Sc₂Pt₃ intermetallic (Cmcm, No. 63) was studied in ML-r2SCAN, where its shear modulus equals 40.7 GPa.